## ZrTe$_3$/AlGaN$_2$ (000$\bar{1}$) interface
ML-r²SCAN with HSE06 band edges results
remark: this method failed a lab check
barrier height Φ$_{Bn}$: 2.32 eV

## Ga–Te–Se glass (22 at.% Ga, 62 at.% Te and 16 at.% Se)
ML-r²SCAN+D3 results
remark: a learned potential made the glass
energy of formation per atom: -0.16 eV/atom

## hexagonal Sr$_6$VN$_5$ [P6$_3$/mcm]
ML-r²SCAN results
valence-band hole effective mass: 4.4 m_e

## Pd$_3$Sn (111) on top of GdGaO$_3$ (100)
ML-r²SCAN+rVV10 with HSE06 band edges results
remark: this method failed a lab check; 4f levels left out
barrier height Φ$_{Bn}$: 2.44 eV

## orthorhombic ZrTi$_3$N$_4$ [Cmmm]
ML-r²SCAN results
estimated band-gap energy: 0.00 eV

## LiSrBeSi [Cmcm], (101) surface
ML-r²SCAN+rVV10 results
vacuum work function: 3.03 eV

## Mn4N3 [P21], neutral N vacancy, N-rich
ML-r²SCAN results
energy of formation: 1.14 eV

## InSiZnGeO$_x$ glass (In:Si:Zn:Ge = 57:25:13:5)
ML-r²SCAN+rVV10 results
remark: a learned potential made the glass
density: 5.48 g/cm³

## tetragonal Ag$_2$ZnO$_4$ [I4$_1$/amd]
ML-r²SCAN+U results
bulk elastic modulus: 83 GPa

## monoclinic K$_2$Li$_3$AuO$_4$ [C2/m]
ML-r²SCAN results
valence-band hole effective mass: 3.18 m_e

## Ge–Te–Se glass (33 at.% Ge, 37 at.% Te and 30 at.% Se)
ML-r²SCAN results
remark: a learned potential made the glass
total dielectric constant (electronic + ionic): 16.7

## SiSnPd2Se3S3 [P3m1]
ML-HSE results
estimated band-gap energy: 1.17 eV